Machine-learning estimates, not calculations

Formula	Theory	Remark	W_sep [J m-2]
LuPd(110) [Pm-3m] grown on CsBr(100) [Pm-3m]	ML-r²SCAN+rVV10	this method failed a lab check: work of separation	0.44